Estimates, from a fitted model

# ML-estimated Debye temperature θ_D [kelvin]; ML-estimated bulk modulus B [gigapascals]
Ag0.23Pd0.77Te2 200 63
InNNb2 370 179
C3Cs9Tl (P42/n) 97 12.5
Cs2RbTiBr7 120 12.0
Ni(MnSn)6 310 70
Sr8Ga16.4Si29.6 360 71
K3Y3Ga4Pt3O15 380 133
SrZrBi2 170 52